Surrogate-model predictions

| crystal | space group | system | theory | remark | result |
|---|---|---|---|---|---|
| cuprite Cu2O | Pn-3m | interstitial sulfur (S_i) diffusion, neutral charge state | surrogate r²SCAN | - | migration barrier 0.48 eV |
| cubic InP | F-43m | F_i–Se_P complex | estimated HSE | - | complex binding energy (Se_P^{•} + F_i′ -> (Se_P-F_i)^{×}, energy cost of separating the pair) 0.43 eV |
| cubic GaAs | - | Cu_i–Te_As complex | ML-estimated HSE | - | complex binding energy (Te_As^{•} + Cu_i^{•} -> (Te_As-Cu_i)^{••}, energy cost of separating the pair) -0.26 eV |
| 2H-MoS2 | - | O_S–Ca_Mo complex | ML-HSE | - | complex binding energy (Ca_Mo′ + O_S^{×} -> (Ca_Mo-O_S)′, energy cost of separating the pair) 0.93 eV |
| wurtzite GaN | P63mc | vacancy of Ga next to interstitial O | ML-estimated HSE | shallow levels aren't counted | trap level E_t − E_v (+2/+1) 0.21 eV |
| 4H-SiC | - | Cl_C–Cl_C complex | ML-HSE | - | complex binding energy (Cl_C′ + Cl_C^{×} -> (Cl_C-Cl_C)′, energy cost of separating the pair) 0.93 eV |
| h-BN | P6_3/mmc | Zr_B–Li_B complex | estimated HSE | shallow levels aren't counted | trap level E_t − E_v (0/−1) 2.08 eV |
| alpha-quartz SiO2 | P3_221 | Cu_i–P_Si complex | ML-HSE | - | complex binding energy (neutral pair from neutral constituents, energy cost of separating the pair) 3.88 eV |
| Si | Fd-3m | In migration by the interstitial mechanism, diamond-cubic, charge +3 | ML-r²SCAN | - | migration barrier 1.17 eV |
| alpha-Al2O3 | R-3c | Sc_Al–Fe_Al complex | estimated HSE | - | complex binding energy (Fe_Al′′ + Sc_Al^{×} -> (Fe_Al-Sc_Al)′′, energy cost of separating the pair) 0.5 eV |
| cubic Sc2O3 | Ia-3 | Ba on Sc's site next to Se on O's site | surrogate HSE | - | complex binding energy (Ba_Sc′ + Se_O^{×} -> (Ba_Sc-Se_O)′, energy cost of separating the pair) 0.35 eV |
| InGaZnO4 | P2/m | B on In's site next to a vacancy of Ga, an ordered alloy | estimated HSE | shallow levels aren't counted | trap level E_t − E_v (−2/−3) 1.82 eV |
| HfSiO4 | I4_1/amd | Ge_Si–Ga_Hf complex | estimated HSE | shallow levels aren't counted | trap level E_t − E_v (0/−1) 0.79 eV |
| baddeleyite (ZrO2) | - | F_i–Fe_Zr complex | estimated HSE | - | complex binding energy (neutral pair from neutral constituents, energy cost of separating the pair) 0.58 eV |
| cubic BAs | - | H_i–Re_B complex | estimated HSE | - | complex binding energy (Fermi energy at the conduction band edge, energy cost of separating the pair) 0.87 eV |
| rutile SnO2 | P4_2/mnm | interstitial bromine (Br_i) diffusion, 1+ charge state | estimated r²SCAN | - | migration barrier 0.52 eV |
| AlAs | F-43m | Bi migration by the interstitial mechanism, zinc-blende, charge +1 | ML-HSE | - | migration barrier 1.28 eV |
| o-HfO2 | Pca2_1 | vanadium interstitial complexed with silicon substituting for hafnium | ML-HSE | - | complex binding energy (Si_Hf^{×} + vanadium_i^{•} -> (Si_Hf-vanadium_i)^{•}, energy cost of separating the pair) 1.23 eV |
| GaP | F-43m | Ca migration by the vacancy mechanism, zinc-blende, on Ga's site, paired with a vacancy of Ga, charge -4 | ML-estimated r²SCAN | - | migration barrier 2.23 eV |
| zinc-blende GaSb | F-43m | diffusion of the W_Ga-v_Ga complex, 1- charge state | surrogate r²SCAN | - | migration barrier 1.9 eV |
| SiGe | F-43m | S migration by the interstitial mechanism, ordered zinc-blende, charge +1 | ML-estimated r²SCAN | - | migration barrier 1.29 eV |
| zincite (ZnO) | - | Zn_i–Ga_Zn complex | surrogate HSE | - | complex binding energy (Ga_Zn^{•} + Zn_i^{••} -> (Ga_Zn-Zn_i)^{•••}, energy cost of separating the pair) -1.06 eV |
| rock-salt NZr | Fm-3m | vacancy-mediated silver diffusion on the nitrogen sublattice | surrogate r²SCAN | - | migration barrier 4.29 eV |
| rutile GeO2 | P42/mnm | Fe on Ge's site next to interstitial H | ML-HSE | - | complex binding energy (Fe_Ge^{•} + H_i^{•} -> (Fe_Ge-H_i)^{••}, energy cost of separating the pair) -0.23 eV |
| rhombohedral LaAlO3 | - | vanadium interstitial complexed with nitrogen substituting for oxygen | surrogate HSE | shallow levels aren't counted | trap level E_t − E_v (+3/+2) 1.34 eV |
| rock-salt MgO | - | Sc_Mg–S_O complex | surrogate HSE | - | complex binding energy (S_O^{×} + Sc_Mg^{×} + e⁻ -> (S_O-Sc_Mg)′, energy cost of separating the pair) 0.43 eV |
| C | Fd-3m | interstitial Be next to interstitial Cr | ML-predicted HSE | shallow levels aren't counted | trap level E_t − E_v (+1/0) 3.68 eV |
| wurtzite AlN | P6_3mc | Zn_Al–Na_Al complex | surrogate HSE | - | complex binding energy (Fermi energy at the conduction band edge, energy cost of separating the pair) -1.09 eV |
| ceria (CeO2) | - | vanadium interstitial complexed with rhenium substituting for cerium | ML-predicted HSE | shallow levels aren't counted | trap level E_t − E_v (+5/+4) 1.94 eV |
| ordered Hf0.5Zr0.5O2 | Pc | Ta_Zr–Mg_Hf complex, atomically ordered alloy | surrogate HSE | - | complex binding energy (Mg_Hf^{•} + Ta_Zr^{•} -> (Mg_Hf-Ta_Zr)^{••}, energy cost of separating the pair) 0.15 eV |
| β-Si3N4 | - | Mn_i–P_Si complex | estimated HSE | shallow levels aren't counted | trap level E_t − E_v (0/−1) 3.64 eV |
| anatase TiO2 | I41/amd | Re on Ti's site next to Y on Ti's site | ML-HSE | - | complex binding energy (Re_Ti^{••} + Y_Ti′ -> (Re_Ti-Y_Ti)^{•}, energy cost of separating the pair) 0.2 eV |